formula & space group & theory & hole mass [m_e] \\
\hline
B$_{26}$H$_{26}$Br$_2$N$_4$O$_2$ & P$\bar{1}$ & ML-r2SCAN+rVV10 & 12.9 \\
Ag$_2$SbBSe$_4$ & P2$_1$ & ML-DFT-r2SCAN & 0.87 \\
La$_3$(BO$_3$)Te$_3$ & P$\bar{1}$ & ML-DFT-r2SCAN & 0.64 \\
Tm$_3$AlSi$_9$O$_{23}$ & C2 & ML-DFT-r2SCAN & 7.0 \\